ML estimates for possibly hypothetical materials.

compound & symmetry & method & remark & result \\
\hline
ScTi10AuN11 & R-3 & ML-r2SCAN & - & product of bulk resistivity and mean free path (ρ$_{0λ}$) along the optimal axis 11.6 ×10⁻¹⁶ Ω m² \\
Ta4IrSi3 & I4/mcm & ML-r2SCAN & - & solar energy absorption of an opaque layer 43.1 % \\
InGa3(BO3)4 & R32 & ML-r2SCAN+rVV10 & - & DOS effective mass m$_d$* of the conduction band 0.45 m0 \\
thallium(0001)/tetragonal zirconia-structured hafnium oxide (101) interface & - & ML-r2SCAN+rVV10 & this method failed a lab check & contact angle 90 deg \\